Machine-learning estimates, not calculations

wurtzite GaN (P63mc), Cl on N's site next to Fe on Ga's site / estimated HSE (remark: shallow levels aren't counted) / E(2+/1+) - E_VBM: 1.22 eV
cubic ceria, silicon-for-oxygen substitution next to a vanadium interstitial / ML-estimated HSE (remark: shallow levels aren't counted) / E(8+/7+) - E_VBM: 1.04 eV
monoclinic zirconia (P21/c), Li_Zr–Li_Zr pair / ML-estimated HSE (remark: shallow levels aren't counted) / E(2-/4-) - E_VBM: 2.09 eV
GaAs (gallium arsenide), La_Ga–W_Ga pair / ML-estimated HSE (remark: shallow levels aren't counted) / E(3+/2+) - E_VBM: 0.18 eV
wurtzite BeO (P63mc), Sr on Be's site next to W on Be's site / ML-estimated HSE (remark: shallow levels aren't counted) / E(1-/2-) - E_VBM: 7.97 eV
cubic scandium oxide, In_Sc–Mg_Sc pair / surrogate HSE (remark: shallow levels aren't counted) / E(0/1-) - E_VBM: 0.75 eV
MgO (magnesium oxide), C_O–P_Mg pair / ML-estimated HSE (remark: shallow levels aren't counted) / E(3+/2+) - E_VBM: 1.88 eV
4H-SiC (P63mc), Ge on Si's site next to interstitial Li / ML-estimated HSE (remark: shallow levels aren't counted) / E(1+/1-) - E_VBM: 3.13 eV